Machine-learning estimates for real and hypothetical materials (not calculations)

bismuth niobium tungsten oxide Bi$_7$Nb$_3$W$_4$O$_{30}$ (P2$_1$, monoclinic), (102) surface | ML-DFT (r2SCAN) | ionization energy 6.8 eV
barium strontium iodide Ba$_6$SrI$_{14}$ (R$\bar{3}$, rhombohedral), (01$\bar{1}$2) surface | ML-DFT (r2SCAN) | ionization energy 6.3 eV
GeHgNa$_2$S$_4$(101) slab (I$\bar{4}$2m, tetragonal) | ML-DFT (r2SCAN) | ionization energy 5.0 eV
hafnium tin selenide HfSn$_2$Se$_6$ (P$\bar{3}$1m, trigonal), (0001) surface | ML-r2SCAN+rVV10 | ionization energy 6.2 eV
CuTa2F4 (Pnnm), (100) surface | ML-r2SCAN+rVV10 | ionization energy 4.5 eV
TcZn16Si15O48 (001) (P1) | ML-DFT (r2SCAN) | ionization energy 5.7 eV
sodium silver selenide NaAg$_3$Se$_2$ (C2/m, monoclinic), (10$\bar{1}$) surface | ML-DFT (r2SCAN) | ionization energy 4.9 eV
zincblende magnesium sulphide(110) slab | ML-DFT (r2SCAN) | ionization energy 6.7 eV
O$_8$Se$_3$Sr(001) slab (P2$_1$/m, monoclinic) | ML-r2SCAN+U+rVV10 | ionization energy 7.2 eV
C$_7$H$_{14}$N$_2$O$_4$(100) slab (P$\bar{1}$, triclinic) | ML-r2SCAN+rVV10 | ionization energy 5.8 eV
Sr2Ir3O8 (C2/m), (001) surface | ML-DFT (r2SCAN) | ionization energy 2.8 eV
lithium strontium rhenium nitride LiSr$_2$ReN$_4$ (P2$_1$/m, monoclinic), (10$\bar{1}$) surface | ML-DFT (r2SCAN) | ionization energy 3.1 eV
I$_2$Te$_2$Zr(001) slab (C2/m, monoclinic) | ML-r2SCAN+rVV10 | ionization energy 5.3 eV
sodium osmium bromide Na$_2$OsBr$_6$ (P$\bar{3}$1m, trigonal), (2$\bar{1}$$\bar{1}$2) surface | ML-r2SCAN+rVV10 | ionization energy 6.0 eV
copper titanium selenide Cu$_4$TiSe$_4$ (I$\bar{4}$2m, tetragonal), (100) surface | ML-DFT (r2SCAN) | ionization energy 5.2 eV
samarium lithium antimonide Sm$_3$Li$_3$Sb$_4$ (I$\bar{4}$3d, cubic), (110) surface | ML-DFT (r2SCAN) (remark: 4f levels left out) | ionization energy 4.1 eV
Ca$_4$P$_4$Si(110) slab (P$\bar{4}$3n, cubic) | ML-DFT (r2SCAN) | ionization energy 3.3 eV
lead ruthenium oxide PbRu$_2$O$_6$ (P$\bar{3}$1m, trigonal), (0001) surface | ML-DFT (r2SCAN) | ionization energy 4.7 eV
ordered Sn$_{0.5}$Si$_{0.5}$C(100) slab (Pna2$_1$, orthorhombic) | ML-DFT (r2SCAN) | ionization energy 5.1 eV
cesium sodium arsenide Cs$_2$NaAs (P6$_3$/mmc, hexagonal), (0001) surface | ML-r2SCAN+rVV10 | ionization energy 1.6 eV
BIn$_2$Li$_3$Te$_6$(102) slab (I$\bar{4}$2d, tetragonal) | ML-DFT (r2SCAN) | ionization energy 5.5 eV
yttrium(III) oxide(001) slab (C2/m, monoclinic) | ML-DFT (r2SCAN) | ionization energy 6.3 eV
Sr2AlNbO6 (R-3), (01-18) surface | ML-DFT (r2SCAN) | ionization energy 6.1 eV
Ge$_2$H$_4$Mg$_3$O$_9$(10$\bar{1}$0) slab (P31m, trigonal) | ML-r2SCAN+U+rVV10 | ionization energy 6.6 eV